Surrogate-model predictions

Crystal & Functional & Remark & Result \\
\hline
rhombohedral GaBO3 (10-11)/orthorhombic SrCaGe (100) & ML-estimated r2SCAN+rVV10 & - & work of interfacial separation 1.61 J/m^2 \\
RuAl(110) on Ta-ended TaN(10−11) (tungsten carbide structure) & ML-estimated r2SCAN+rVV10 & this method has passed no lab check, and failed one on pairs that react & work of separation (WoS) 4.5 J/m^2 \\